| crystal | functional | remark | Schottky barrier to the conduction band [eV] |
|---|---|---|---|
| Bi(01-12)/single-layer Bi₂Te₃ junction | ML-r2SCAN+rVV10 with HSE06 band edges | this method failed a lab check | -0.65 |
| Cd(0001)/single-layer ZrS₂ junction | ML-r2SCAN+rVV10 with HSE06 band edges | this method failed a lab check | 0.27 |